* TiCuPt2 [Cmcm, orthorhombic], (061) slab: ML-r2SCAN work function 4.71 eV